Surrogate-model predictions

## LaRh(001) (Cmcm)/BP(110) (F-43m) stack
surrogate r²SCAN+rVV10 results
remark: this method failed a lab check: work of separation
work of separation: 2.09 J/m²

## I41/amd Mg2NF(001) on I-42d ZnSnP2(100)
surrogate r²SCAN+rVV10 results
work of separation: 0.47 J/m²

## Fm-3m Pb(111) on P63/mmc MoSe2(0001)
surrogate r²SCAN+rVV10 results
remark: this method failed a lab check: work of separation
work of separation: 0.47 J/m²

## CoAl(110) (Pm-3m)/Pt2Si(101) (I4/mmm) stack
surrogate r²SCAN+rVV10 results
work of separation: 3.11 J/m²